Neural-network predictions for possibly hypothetical materials (not simulated directly):

Calculations on Zn$_{17}$Cd$_{18}$SrSe$_{36}$ (P2$_1$/c, No. 14) with ML-r2SCANh yield an E$_f$ of -0.86 eV per atom. Calculations on Pd$_{14}$Ga$_2$Hf$_3$Yb$_7$ (P6$_3$/mmc, No. 194) with ML-r2SCAN yield an E$_f$ of -0.86 eV per atom. With ML-r2SCAN+rVV10 with HSE06 band edges, we obtain for Fd-3m Ca2Ta2O7(110) on I-42d CuInS2(110) a hole barrier from Ca$_2$Ta$_2$O$_7$ into CuInS$_2$ of -1.28 eV. Calculations on Sr$_2$NBr(10$\bar{1}$4) on a Sb$_2$Te$_3$(0001) substrate with ML-r2SCAN+rVV10 (remark: this method failed a lab check) yield an interface separation energy of 0.44 J/m^2. With ML-r2SCAN, we obtain for the (111) Ga$_4$CuIr$_5$ surface (P4/mmm, No. 123) a vacuum work function of 4.96 eV. With ML-r2SCAN+rVV10, we obtain for glassy Ge$_5$Si$_{71}$As$_{12}$Se$_{12}$ (remark: a learned potential made the glass) a material density of 3.42 g/cm3. Calculations on Ge0.54Al0.28Mg0.18O1.68 glass with ML-r2SCAN (remark: a learned potential made the glass) yield a formation energy E$_f$ of -2.50 eV per atom. With ML-r2SCAN with HSE06's shift, we obtain for amorphous Y72Si28 oxide (remark: a learned potential made the glass; this method failed a lab check) a predicted optical band gap (Tauc) of 5.78 eV.